Estimates, from a fitted model

Cu1.1Pt0.83Pd0.14Bi0.97S2.91Se0.05 has a room-temperature ML-estimated hardness of 1.97 GPa.